Output of a DFT surrogate.

ML-r²SCAN predicts that Ca2GeIrO6 (C2/m, monoclinic) has a hole mass of 3.3 m_e.

ML-HSE predicts that CsAg2I3 (P21) has an estimated band gap of 3.27 eV.

ML-r2SCAN+rVV10 predicts that AlAs (110) on a GeS (100) substrate (remark: this method failed a lab check) has a work of separation of 0.36 J/m².

an ML model of a learned potential predicts that amorphous Si0.77Sr0.15Mg0.08O1.77 has a density of 2.62 g/cm³.